Machine-learning estimates, not calculations

When substitutional S on the N sublattice beside La replacing a Si atom in Si2N2O (Cmc21) is calculated with ML-HSE06, the binding energy (positive if they attract) (La_Si(0) + S_N(+1) → La_Si–S_N(+1)) is 0.85 eV.
When the Nb_In-Si_Ga pair in CuAu-I ordered InGaAs2 (P-4m2) (an ordered alloy) is calculated with ML-predicted HSE06, the fixed-charge binding energy (q = +1) is 0.03 eV.